Estimates, from a fitted model

Table. ML-estimated band gap [electron volts].
Mg0.68Mn0.32SiN2: 4.27
Re2SnO6: 0.78
Ba2NiMoS6: 0.58
GdH2SbO5: 4.37
Ca3Nb2Co2As2O15: 2.70
Ca4V2(S2O7)3 (Fdd2, No. 43): 2.87
CdSe0.2S0.8O4: 5.29
ErTe3SeN3F4: 2.10
Sr1.25ZnCd3.75O6: 2.69
Ba2BiWO6: 2.50
HfBr4 (hafnium tetrabromide): 4.01
Ba0.6Sr0.4IrO3: 0.14
Na3Ta2CuSe12: 1.31
SiAg2S3: 2.77
Mn7Br16: 4.62
ScZnO2: 3.97
WSe1.1Te0.9: 1.16
Ba2Cu2O2S2Zn: 2.59
PtSe1.95S0.05: 0.94
Pb0.8Ba0.2F2: 5.62
La3PtN7: 1.46
Rb4SnP4S12: 2.60
AgCuHgSnS4 (I-4, No. 82): 0.99
Se0.35Bi0.0675Te0.3825S0.2Pb: 0.28
Tl2Te0.46Se0.54I6: 1.42
Cs3Bi0.77Sb1.23Br9: 2.39
Dy0.75Er0.25CoO3: 1.52
Gd1.6Sc2.4S6: 1.95
Sn0.63Co0.37O2 (P42/mnm, No. 136): 1.56
H8C3N7: 5.84
Zr0.77Ta1.23N3.03O0.12: 1.71
AgInSe4Zn2: 1.42